1. β-Al1.25Ga0.75O3/β-Al0.75Ga1.25O3 on β-Ga2O3(001): an ML model of a dielectric-dependent hybrid with spin–orbit coupling (remark: this method failed a lab check) valence-band offset (first layer minus the second layer) -0.14 eV
2. triclinic ordered GeTe<sub>0.75</sub>Se<sub>0.25</sub> [No. 2], neutral selenium monovacancy (V<sub>Se</sub>), under selenium-rich conditions: ML-DFT (r2SCAN) defect formation enthalpy ΔH<sub>f</sub> 2.20 eV
3. trigonal SnSO [No. 154]: ML-r²SCAN+rVV10 hole effective mass m<sub>h</sub>* 2.87 mₑ
4. triclinic RaTe<sub>7</sub>P<sub>10</sub> [No. 1]: ML-hybrid DFT (HSE06) predicted E<sub>gap</sub> 1.33 eV
5. a-Zr<sub>0.4</sub>Ta<sub>0.29</sub>Hf<sub>0.21</sub>Ca<sub>0.1</sub>O<sub>2.04</sub>: ML-r²SCAN+rVV10 (remark: a learned potential made the glass) formation energy -3.47 eV/atom
6. Ga(010) in contact with anti-CdI2-type Ta<sub>2</sub>C(01−12): ML-r²SCAN+rVV10 (remark: this method failed a lab check) work of separation 3.12 J/m²
7. a-Se<sub>0.34</sub>Ga<sub>0.33</sub>As<sub>0.17</sub>Ge<sub>0.16</sub>: ML-r²SCAN+rVV10 (remark: a learned potential made the glass) modulus of elasticity 50.8 GPa
8. cubic elemental silicon [No. 227], yttrium interstitial (Y<sub>i</sub>): ML-DFT (r2SCAN) (remark: further charges may be stable) (+1/0) defect level above the top of the valence band 0.87 eV
9. monoclinic CdGeI<sub>4</sub> [No. 12]: ML-r²SCAN+rVV10 hole effective mass m<sub>h</sub>* 0.94 mₑ
10. Nb(100) on a V<sub>2</sub>O<sub>5</sub>(001) substrate: ML-r²SCAN+rVV10 with HSE06 band edges (remark: this method failed a lab check) electron Schottky barrier 0.22 eV
11. a-S<sub>0.62</sub>Ge<sub>0.21</sub>Si<sub>0.17</sub>: ML-r²SCAN+D3 (remark: a learned potential made the glass) predicted E<sub>g</sub> excluding tail states 2.46 eV
12. a-Se<sub>0.65</sub>Ga<sub>0.28</sub>As<sub>0.07</sub>: ML-r²SCAN+rVV10 (remark: a learned potential made the glass) formation energy -0.41 eV/atom